Surrogate-model predictions

Calculations on P63/mmc Ti2AlN(0001) on P-6m2 NbN(10-10) with surrogate r2SCAN+rVV10 yield a work of separation of 4.94 J/m².